Estimates from a network trained on simulations for materials that may not exist (not calculations)

Q: What does ML-r²SCAN give for Sc2AuN [P63/mmc]?
A: The solar absorptance at zero transmittance is 50.0 %.

Q: What does ML-HSE06 give for Be3Cd3Se2S4 [Cc]?
A: The predicted direct gap Eg^dir is 3.07 eV.

Task: estimate the ML-r²SCAN result for Li2AlSi [F-43m].
Answer: constant-volume specific heat (Cv, 298 K) 1.18 kJ/(kg K)

Task: estimate the ML-r²SCAN+U result for the (001) surface of HOF3 [P212121].
Answer: tensile surface stress τ averaged over in-plane directions -0.01 N/m

Q: What does ML-r²SCAN give for Lu2Mg4Zn2Os4O15 [I-42d]?
A: The basal-plane hole effective mass is 4.5 m₀.

Q: What does ML-r²SCAN give for K2ZnH4 [I4/mmm]?
A: The constant-volume specific heat (Cv, 298 K) is 0.751 kJ/(kg K).

Q: What does ML-r²SCAN give for La4CuP [F-43m]?
A: The V/N is 29.7 Å³ per atom.

Task: estimate the ML-r²SCAN+U result for LaFeCuHgS2O12 [P-31c] (absolute temperature 300 K).
Answer: phonon thermal diffusivity 0.88 mm²/s

Task: estimate the ML-r²SCAN result for Y3PdMg2 [P4/mmm].
Answer: ε″ (interband, 1 eV) 26.1

Q: What does ML-DD-r²SCANH with spin-orbit coupling give for Na3InF6 [P4/mnc]?
A: The energy by which the lowest direct gap exceeds the band gap with the DD-r2SCANH functional is 0.006 eV.

Q: What does ML-r²SCAN+rVV10 give for AsIn2S4 [P4/nnc] (absolute temperature 300 K)?
A: The phonon thermal diffusivity is 1.24 mm²/s.

Task: estimate the ML-r²SCAN result for a neutral missing vanadium atom in Ta2V3O12 [Pbcn] (μ_V at the V-rich limit).
Answer: change in total magnetic moment -2.75 μ_B